1. KLaMgBr6 [P-31c]: ML-r²SCAN+rVV10 shifted to the HSE06 gap birefringence at 589 nm 0.032
2. Sc3TiCo8 [P1, triclinic]: ML-r²SCAN log-log slope of magnetic moment versus volume 1.54
3. Ta4ZnGeC2 [P-6m2, hexagonal]: ML-r²SCAN αs (opaque sample) 43.4 %
4. CaMgMn [P4/nmm, tetragonal]: ML-r²SCAN ε2^inter(0.5 eV) 63